Sr5Ge3 on a GaN (0001) substrate by ML-r2SCAN with HSE06 band edges (remark: this method failed a lab check) -> electron barrier 0.57 eV
Pt4MoNb [Pmmm, No. 47], neutral platinum vacancy, platinum-rich environment by ML-r²SCAN -> defect formation energy 2.19 eV
Hg3MnCs4Se2O4 [P1, No. 1] by ML-r2SCAN+rVV10 -> mean electron mass 0.66 electron masses
Ti3Y6GeO17 [P2_1, No. 4], substitutional iron on the germanium site by an ML model of the study of a defect (r2SCAN, against HSE06's band edges) (remark: further charges may be stable) -> defect's formation energy in mid-gap, under the growth that favours it 0.17 eV
magnesium carbodiimide [R-3m, No. 166] by ML-r²SCAN (remark: without LO-TO splitting) -> top optical phonon 2201 cm⁻¹
C6H6CdN10O2S [P-1] by ML-r2SCAN+rVV10 -> energy of formation -0.03 eV per atom
Pm-3m MgAu(110) on P-43m Cu3NbS4(110) by ML-r2SCAN+rVV10 with HSE06 band edges (remark: this method failed a lab check) -> electron barrier 0.86 eV
NiVMn3 [Cmcm, No. 63] by ML-r²SCAN -> bulk modulus 106 GPa